Surrogate-model predictions

We ran ML-estimated DFT-HSE06 on a pair made of substitutional Te on the O site and substitutional Al on the Ge site in α-quartz GeO<sub>2</sub> (P3<sub>1</sub>21, #152) (remark: shallow levels aren't counted) and found that its charge-state transition level (2+/+) referenced to the VBM is 1.37 eV.

We ran ML-predicted DFT-r2SCAN on K migration by the vacancy mechanism in SiC (P63mc) (4H, on Si's site, paired with a vacancy of Si, charge -2) and found that its migration barrier is 3.57 eV.

When a pair made of Cr in an interstitial position and Cr in an interstitial position in diamond cubic Si is calculated with surrogate DFT-HSE06, the E<sub>b</sub> ((Cr<sub>i</sub>-Cr<sub>i</sub>)<sup>2+</sup> formed from Cr<sub>i</sub><sup>+</sup> + Cr<sub>i</sub><sup>+</sup>, isolated defects minus complex) is 0.21 eV.

We ran ML-predicted DFT-HSE06 on As on O's site next to Ti on Ga's site in beta-Ga2O3 (C2/m) (remark: shallow levels aren't counted) and found that its charge-state transition level (+/0) referenced to the VBM is 2.08 eV.

When a pair made of substitutional Sn on the Sr site and substitutional La on the Ti site in tetragonal SrTiO<sub>3</sub> is calculated with estimated DFT-HSE06, the E<sub>b</sub> ((La<sub>Ti</sub>-Sn<sub>Sr</sub>)<sup>+</sup> formed from La<sub>Ti</sub><sup>-</sup> + Sn<sub>Sr</sub><sup>2+</sup>, isolated defects minus complex) is 0.33 eV.

We ran estimated DFT-HSE06 on a pair made of substitutional Cl on the N site and substitutional Al on the Ga site in wurtzite GaN (P6<sub>3</sub>mc, #186) (remark: shallow levels aren't counted) and found that its charge-state transition level (2+/0) under the CBM is 0.23 eV.

We ran ML-DFT-HSE06 on Na on Hf's site next to interstitial Na in HfO2 (Pca21) (remark: shallow levels aren't counted) and found that its charge-state transition level (2+/+) referenced to the VBM is 0.52 eV.

When Fe on W's site next to interstitial F in 2H-WSe2 (P63/mmc) is calculated with ML-predicted DFT-HSE06 (remark: shallow levels aren't counted), the charge-state transition level (0/-) referenced to the VBM is 0.03 eV.

When C migration by the vacancy mechanism in InP (F-43m) (zinc-blende, on P's site, paired with a vacancy of P, charge +2) is calculated with ML-predicted DFT-r2SCAN, the migration barrier is 2.22 eV.

We ran ML-estimated DFT-HSE06 on a pair made of an O vacancy and substitutional Li on the Al site in sapphire (Al<sub>2</sub>O<sub>3</sub>) (remark: shallow levels aren't counted) and found that its charge-state transition level (+/0) referenced to the VBM is 0.75 eV.

We ran ML-estimated DFT-r2SCAN on migration of the W interstitial in zinc-blende CdTe (charge state +1) and found that its migration barrier is 0.79 eV.

When a pair made of Co in an interstitial position and substitutional Na on the Y site in cubic Y<sub>2</sub>O<sub>3</sub> is calculated with estimated DFT-HSE06, the E<sub>b</sub> ((Na<sub>Y</sub>-Co<sub>i</sub>)<sup>-</sup> formed from Na<sub>Y</sub><sup>2-</sup> + Co<sub>i</sub><sup>+</sup>, isolated defects minus complex) is 1.01 eV.

When Ag on Zn's site next to Na on Zn's site in zinc-blende ZnS (F-43m) is calculated with estimated DFT-HSE06 (remark: shallow levels aren't counted), the charge-state transition level (0/-) referenced to the VBM is 0.37 eV.

We ran estimated DFT-HSE06 on Hf on Zr's site next to W on Zr's site in monoclinic ZrO2 (P21/c) (remark: shallow levels aren't counted) and found that its charge-state transition level (2+/+) referenced to the VBM is 2.94 eV.

We ran surrogate DFT-HSE06 on a pair made of interstitial Al and substitutional Ga on the O site in rhombohedral LaAlO<sub>3</sub> (R-3c, #167) (remark: shallow levels aren't counted) and found that its charge-state transition level (0/-) referenced to the VBM is 4.84 eV.

We ran ML-DFT-HSE06 on a pair made of substitutional Zn on the Ca site and substitutional Y on the Ca site in cubic CaF<sub>2</sub> and found that its E<sub>b</sub> ((Y<sub>Ca</sub>-Zn<sub>Ca</sub>)<sup>2+</sup> formed from Y<sub>Ca</sub><sup>+</sup> + Zn<sub>Ca</sub><sup>+</sup>, isolated defects minus complex) is -0.11 eV.